CaGa2SnAu6 (space group P4mm) by ML-r2SCAN => predicted bandgap energy 0.00 eV
Ag4Au3NiPd4Sb (space group P1, triclinic) by ML-r2SCAN => shear modulus G 31.6 GPa
stack of two MnCl2 monolayers by ML-r2SCAN+rVV10 (remark: this method failed a lab check) => work of adhesion 0.188 J m⁻²
(11-20) AlCaO5V surface (space group R3m, rhombohedral) by ML-r2SCAN => surface energy γ 0.94 J m⁻²
CdO6Sr2W (space group I4/m, tetragonal) by ML-r2SCAN => isotropic average of the lattice thermal conductivity tensor at 300 K without isotopic disorder (phonon Boltzmann equation, r2SCAN meta-GGA) 1.91 W m⁻¹ K⁻¹
V8Ru3Mg (space group R-3m) by ML-r2SCAN => predicted bandgap energy 0.00 eV
Tl in Ag at 750 K by ML-r2SCAN => intergranular segregation free energy -0.23 eV
amorphous Si0.73Ti0.15Ba0.12O1.88 by ML-r2SCAN (remark: a learned potential made the glass) => static dielectric constant ε_0 6.51
As6IrO14P2 (space group P21, monoclinic) by ML-HSE06 => high-frequency relative permittivity 3.32
amorphous Y0.44Hf0.39Al0.17O1.7 by ML-r2SCAN with HSE06's shift (remark: a learned potential made the glass; this method failed a lab check) => predicted optical gap E_opt from Tauc extrapolation 5.58 eV
NaNpSbMo6Br20 (space group I4mm) by ML-r2SCAN+rVV10 => m_e* 26.5 mₑ
amorphous Si0.67Zr0.12Ti0.12Al0.09O1.96 by ML-r2SCAN+rVV10 (remark: a learned potential made the glass) => elastic modulus 70 GPa
AuGeNbO5 (space group Pbca), (001) surface, from the bulk band edges by ML-HSE06 => ionisation energy 7.51 eV
lead titanate–LaIn0.5Al0.5O3 heterointerface, coherently strained to (001)-oriented PbHf0.75Ti0.25O3 by an ML model of a dielectric-dependent hybrid with spin–orbit coupling (remark: this method failed a lab check) => ΔE_c (second layer relative to the first layer) 2.61 eV
BaLaPt4 (space group F-43m) by ML-r2SCAN => ω_p 4.01 eV
As3Co (space group Im-3, cubic), substitutional Sn on the As site by ML-HSE06 (remark: further charges may be stable) => (0/−1) level relative to the valence band maximum 0.00 eV